non-crystalline Zr23Y14.7O51.1N11.2 | ML-r2SCAN+rVV10 (remark: a learned potential made the glass) | formation energy per atom: -3.35 eV/atom
tetragonal TiAl3 (112) covered by tetragonal PbTiO3 (100) | ML-r2SCAN+rVV10 (remark: this method failed a lab check) | interface separation energy: 1.90 J/m2
La2V2Ge3Se6S5 [C2/c, #15] | ML-DD-RSH-CAM with spin-orbit coupling | predicted band gap: 2.08 eV
F-43m AlP(111)A on P42/nmc HfO2(100), fit 2 | ML-r2SCAN+rVV10 with HSE06 band edges | valence-band edge of AlP above that of HfO2: 3.34 eV
SrHf0.75Sn0.25O3/CaZr0.5Sn0.5O3 interface grown on KTaO3(001) | an ML model of a dielectric-dependent hybrid + spin-orbit coupling (remark: this method failed a lab check) | conduction-band edge of CaZr0.5Sn0.5O3 above that of SrHf0.75Sn0.25O3: -0.08 eV
HgGa4As4Te [R3m, #160], V_Te, in the growth that favours it most | ML-r2SCAN with HSE06 band edges (remark: further charges may be stable) | formation energy for EF in the middle of the band gap: 0.50 eV
amorphous Fe45Ba31B9Al15 | ML-r2SCAN (remark: a learned potential made the glass; the modulus is about 15% above a fully relaxed glass's) | elastic modulus (E): 33.7 GPa
AgFr2F11 [Ibam, #72] | ML-r2SCAN+rVV10 | hole effective mass mh*: 10.5 m0